Surrogate-model predictions

We ran ML-predicted HSE06 on the B_Si-Ba_Si pair in HfSiO4 in I41/amd and found that its binding energy (positive if they attract) (B_Si(0) + Ba_Si(+1) → B_Si–Ba_Si(+1)) is 1.89 eV. When a nearest-neighbor pair of an Y atom occupying a Zr site and As replacing a Zr atom in HfZrO4 in Pc (an ordered alloy) is calculated with estimated HSE06, the energy released by the reaction As_Zr(-3) + Y_Zr(-1) → As_Zr–Y_Zr(-4) is -0.2 eV. When the Ag_N–V_N complex in TiN (rock-salt) is calculated with ML-estimated r2SCAN, the energy barrier for diffusion (excluding formation) is 3.45 eV. We ran ML-predicted HSE06 on the Ca_Hf-Mn_i complex in monoclinic HfO2 and found that its binding energy for E_F pinned at mid-gap is 1.41 eV. When a Re atom occupying a Si site next to a Li_i interstitial in low quartz (SiO2) is calculated with ML-predicted HSE06, the pair binding energy for a Fermi level at the conduction band's bottom is 0.8 eV. We ran ML-HSE06 on Ca substituting C and migrating via a C vacancy in charge state -2 in 4H-SiC and found that its migration barrier is 4.23 eV. When a complex of boron substituting for gallium and a tantalum atom occupying a gallium site in zinc-blende GaAs is calculated with surrogate HSE06 (remark: shallow levels aren't counted), the energy of the +2/+1 transition above the valence band top is 0.57 eV. When interstitially diffusing Sn, q = +2 in LiTaO3 in R3c (rhombohedral) is calculated with ML-estimated r2SCAN, the migration barrier is 1.68 eV.